Surrogate-model predictions

A pair made of a Zr-on-Al substitution and a Br-on-O substitution in corundum (Al2O3) was studied in ML-estimated HSE (remark: shallow levels aren't counted), where its Ec − ε(−1/0) equals 0.74 eV.

Within estimated HSE, a pair made of the O vacancy and a Zr-on-Zn substitution in O1 Zn1 (remark: shallow levels aren't counted) is found to have an Ec − ε(+2/+4) of 1.68 eV.

A pair made of a Co interstitial defect and a C-on-N substitution in sinoite (Si2N2O) was studied in surrogate HSE (remark: shallow levels aren't counted), where its Ec − ε(−2/0) equals 0.72 eV.

Re on Hf's site next to interstitial Li in monoclinic HfO2 [P21/c] was studied in estimated HSE (remark: shallow levels aren't counted), where its Ec − ε(−2/−1) equals 0.34 eV.

A pair made of a Co interstitial defect and a Si-on-Sr substitution in antiferrodistortive SrTiO3 was studied in estimated HSE (remark: shallow levels aren't counted), where its Ec − ε(+4/+5) equals 2.38 eV.

Within ML-estimated HSE, a pair made of a Co interstitial defect and a S-on-N substitution in Ga1 N1 (remark: shallow levels aren't counted) is found to have an Ec − ε(+2/+3) of 2.54 eV.